A fitted model's guesses for materials that may not exist:

* a-Er0.7Si0.3Te1.65 gate dielectric on WS2 monolayer: ML-r2SCAN with hybrid band edges (remark: a learned potential made the glass; this method failed a lab check; 4f levels left out) conduction band offset (Er0.7Si0.3Te1.65 minus WS2) 1.30 eV
* NaCrTe2 (space group P-3m1, no. 164): ML-r2SCAN, over all directions electron effective mass m* 0.71 m_0